Surrogate-model predictions for possibly hypothetical materials (not first-principles results):

La3Tc on amorphous Al2O3 by ML-r²SCAN (remark: a learned potential made the glass; this method failed a lab check) -> effective metal work function 3.35 eV